# Predictions of a model fitted to DFT

Task: estimate the ML-r2SCAN, quasi-harmonic to first order result for CsHg2AlSe4 (P3121).
Answer: mean linear thermal expansion at 300 K by r2SCAN 19.8 10⁻⁶/K

Task: estimate the ML-DFT-r2SCAN result for FeCoN2 (#17).
Answer: mean linear thermal expansion at 300 K 4.5 ppm/K

Q: What does ML-r2SCAN, quasi-harmonic to first order give for Sr2RhN2 (#164)?
A: The mean linear thermal expansion at 300 K by r2SCAN is 11.8 10⁻⁶/K.

Q: What does ML-r2SCAN, quasi-harmonic to first order give for K5Nd4Si4O16F (I-4)?
A: The mean linear thermal expansion at 300 K by r2SCAN is 10.5 10⁻⁶/K.